Estimates for ideal, clean interfaces

1. cubic V3Sn(100) on top of trigonal GaAsO4(01-12): ML-predicted r2SCAN+rVV10 (remark: this method failed a lab check: work of separation) work of separation 2.03 J/m²
2. hexagonal Ru(10-10) on top of tetragonal Zr2Ni(101): ML-predicted r2SCAN+rVV10 work of separation 5 J/m²